Machine-learning estimates, not calculations

We ran ML-r²SCAN+rVV10 on Fm-3m CoSi2(110) on Pnma Sb2S3(101) (remark: this method failed a lab check: work of separation) and found that its work per unit area to separate the interface into two free surfaces is 1.2 J/m2.